Predictions of a model fitted to DFT for known or invented materials (not simulated directly)

* Ca2PbSe5 (P21212), (100) surface, from the bulk band edges: ML-r2SCAN meta-GGA IP 4.95 eV